Machine-learning estimates, not calculations

{"compound": "YMg(100) [Pm3̄m] on a ZrSe₂(0001) [P3̄m1] substrate", "method": "ML-predicted r2SCAN+rVV10", "remark": "this method failed a lab check: work of separation", "work per unit area to separate the interface into two free surfaces [J/m^2]": 2.08}
{"compound": "CuMnAs(100) [P4/nmm] on a Be(0001) [P6₃/mmc] substrate", "method": "ML-predicted r2SCAN+rVV10", "work per unit area to separate the interface into two free surfaces [J/m^2]": 2.34}
{"compound": "P6/mmm YB2(10-10) on I4/mcm Fe2B(101)", "method": "ML-predicted r2SCAN+rVV10", "work per unit area to separate the interface into two free surfaces [J/m^2]": 5.6}
{"compound": "LiGa(100) [Fd3̄m] on a NiSi(111) [Pnma] substrate", "method": "ML-predicted r2SCAN+rVV10", "work per unit area to separate the interface into two free surfaces [J/m^2]": 2.5}